Surrogate-model predictions

Q: What does ML-predicted r2SCAN+rVV10 give for Ti2O(0001) [P-3m1] on HfZrO4(10-2) [P2_1] [ferroelectric hafnia (210)] (remark: this method failed a lab check: work of separation)?
A: The work of separation is 2.74 J/m².

Task: estimate the ML-predicted r2SCAN+rVV10 result for NbN(10-10) [P-6m2] on ScAs(100) [Fm-3m].
Answer: work of separation 0.95 J/m²

Task: estimate the ML-predicted r2SCAN+rVV10 result for Cr(100) [Im-3m] on InN(10-10) [P6_3mc] (remark: this method failed a lab check: work of separation).
Answer: work of separation 2.38 J/m²

Task: estimate the ML-predicted r2SCAN+rVV10 result for FeCo(110) [Pm-3m] on Mo5Si3(110) [I4/mcm].
Answer: work of separation 4.47 J/m²

Q: What does ML-predicted r2SCAN+rVV10 give for SrPd2(111) [Fd-3m] on Ti(10-11) [P6_3/mmc]?
A: The work of separation is 2.52 J/m².

Q: What does ML-predicted r2SCAN+rVV10 give for In(001) [I4/mmm] on Nb3Si2(110) [P4/mbm]?
A: The work of separation is 2.72 J/m².

Task: estimate the ML-predicted r2SCAN+rVV10 result for PdSb2(111) [Pa-3] on SrPd2(111) [Fd-3m].
Answer: work of separation 2.45 J/m²

Task: estimate the ML-predicted r2SCAN+rVV10 result for ZrRu(111) [Pm-3m] on TaN(100) [Fm-3m].
Answer: work of separation 3.37 J/m²

Task: estimate the ML-predicted r2SCAN+rVV10 result for Pt(001) on TaB(111) (CrB structure) (remark: this method has passed no lab check, and failed one on pairs that react).
Answer: work of separation 5.57 J/m²

Task: estimate the ML-predicted r2SCAN+rVV10 result for TaGe2(10-10) [P6_222] on Nb2Se3(10-1) [P2_1/m].
Answer: work of separation 1.45 J/m²

Task: estimate the ML-predicted r2SCAN+rVV10 result for Ti2GaN(0001) [P6_3/mmc] on Ti2Se(010) [Pnnm].
Answer: work of separation 3.64 J/m²

Q: What does ML-predicted r2SCAN+rVV10 give for TaB(111) [Cmcm] on Tb2O2Te(101) [I4/mmm] (remark: this method failed a lab check: work of separation)?
A: The work of separation is 1.64 J/m².

Q: What does ML-predicted r2SCAN+rVV10 give for Tl2O(0001) [R-3m] on HfO2(001) [P4_2/nmc]?
A: The work of separation is 0.4 J/m².

Task: estimate the ML-predicted r2SCAN+rVV10 result for IrGe(011) [Pnma] on Mo5Si3(101) [I4/mcm].
Answer: work of separation 3.43 J/m²

Q: What does ML-predicted r2SCAN+rVV10 give for ScAl3(111) [Pm-3m] on Li(111) [Im-3m]?
A: The work of separation is 1.48 J/m².

Task: estimate the ML-predicted r2SCAN+rVV10 result for Cmcm NaAlF4(010) on I4/mmm KrF2(112).
Answer: work of separation 0.2 J/m²

Task: estimate the ML-predicted r2SCAN+rVV10 result for CoGe2(110) [Cmce] on ZnSe(110) [F-43m] (remark: this method failed a lab check: work of separation).
Answer: work of separation 0.85 J/m²

Q: What does ML-predicted r2SCAN+rVV10 give for Pm-3n Nb3Te(111) on P-3m1 SrMg2As2(0001) (remark: this method failed a lab check: work of separation)?
A: The work of separation is 2.26 J/m².

Q: What does ML-predicted r2SCAN+rVV10 give for Pt(111) [Fm-3m] on As(0001) [R-3m]?
A: The work of separation is 2.14 J/m².

Task: estimate the ML-predicted r2SCAN+rVV10 result for R3m NiS(10-11) on R-3m SrSn2As2(0001).
Answer: work of separation 0.63 J/m²

Q: What does ML-predicted r2SCAN+rVV10 give for TiIr3(110) [Pm-3m] on Nb4AlC3(0001) [P6_3/mmc]?
A: The work of separation is 5.85 J/m².

Task: estimate the ML-predicted r2SCAN+rVV10 result for CoGa3(001) [P4_2/mnm] on TiGe2(010) [Fddd].
Answer: work of separation 2.67 J/m²

Q: What does ML-predicted r2SCAN+rVV10 give for Ti5Al2C3(0001) [R-3m] on YB12(100) [Fm-3m]?
A: The work of separation is 4.92 J/m².

Task: estimate the ML-predicted r2SCAN+rVV10 result for GeTe(100) [Fm-3m] on Rb2HgO2(001) [I4/mmm].
Answer: work of separation 0.24 J/m²